Estimates for ideal, clean interfaces

cubic nickel monoaluminide (110) on a hexagonal lithium arsenide (101̄0) substrate by surrogate r2SCAN+rVV10 (remark: this method failed a lab check: work of separation) → work of separation 0.9 J/m²
tetragonal lanthanum oxyfluoride (001) on an orthorhombic Ba₂PdF₆ (100) substrate by surrogate r2SCAN+rVV10 → work of separation 1.4 J/m²
tetragonal dimolybdenum nitride (001) on an anti-ThCr2Si2-type Gd₂BiO₂ (001) substrate by surrogate r2SCAN+rVV10 → work of separation 2.7 J/m²
Ia-3 Dy2O3(110) on P2/c ScTaO4(110) by surrogate r2SCAN+rVV10 → work of separation 2.7 J/m²